Machine-learning estimates, not calculations

AlInAs₂(001) [zincblende (100)] with a Nb₂Se₉(001) overlayer | ML-r2SCAN+rVV10 | work of separation 0.55 J/m²
Pm-3m NbIr3(100) on Pm-3m Na3OCl(100) | ML-r2SCAN+rVV10 (remark: this method failed a lab check: work of separation) | work of separation 2.32 J/m²
Pm-3m Cu3Au(111) on P42/mnm TiO2(101) | ML-r2SCAN+rVV10 (remark: this method failed a lab check: work of separation) | work of separation 1.24 J/m²
C2/m Sr2Ru3O10(10-1) on P63mc MoN(10-10) | ML-r2SCAN+rVV10 | work of separation 3.66 J/m²
RbSmO₂(10-14) with a Nb₄AlC₃(0001) overlayer | ML-r2SCAN+rVV10 (remark: this method failed a lab check: work of separation) | work of separation 1.18 J/m²
RbO(011) with a Na₂O(111) overlayer | ML-r2SCAN+rVV10 | work of separation 0.24 J/m²
Pd(111) with an Ir₃Si(110) overlayer | ML-r2SCAN+rVV10 | work of separation 4.47 J/m²
Pm-3m TmIn3(111) on Pbam Y4C5(010) | ML-r2SCAN+rVV10 | work of separation 2.11 J/m²
Fm-3m Th(100) on P63/mcm Nb5N6(10-10) | ML-r2SCAN+rVV10 | work of separation 4 J/m²
La₂O₂Se(0001) with a MgCu₂(100) overlayer | ML-r2SCAN+rVV10 (remark: this method failed a lab check: work of separation) | work of separation 1.14 J/m²
LaMg(110) with a Zr₅Si₃(10-10) overlayer | ML-r2SCAN+rVV10 | work of separation 2.49 J/m²
body-centered cubic W(110) with a TbHg(111) overlayer | ML-r2SCAN+rVV10 | work of separation 3.35 J/m²